Within ML-HSE06 hybrid DFT, CrBaF₇ [P2₁/m, monoclinic] is found to have a high-frequency dielectric constant ε∞ of 2.69.

Within ML-r2SCAN meta-GGA, C₂₄H₂₈Ni₂ [P2₁, monoclinic] is found to have a high-frequency dielectric constant ε∞ of 3.33.

Te₃SeO₈ [P1, triclinic] was studied in ML-r2SCAN meta-GGA, where its electronic part of the relative permittivity at the r²SCAN level equals 4.46.

Sn₂KI₄Br [Cmcm, orthorhombic] was studied in ML-r2SCAN meta-GGA, where its electronic part of the relative permittivity at the r²SCAN level equals 5.82.